Calculated results with some random noise added

Task: estimate the approximate hybrid DFT (HSE06) result for the C_O–Ga_Hf pair in ordered Hf0.5Zr0.5O2 (space group Pc) (an ordered alloy).
Answer: binding energy of the complex for neutral defects (positive = bound) 4.41 eV